{"compound": "TlHf2N3", "space_group": "I4/mmm", "method": "ML-HSE06", "predicted energy band gap [eV]": 1.08}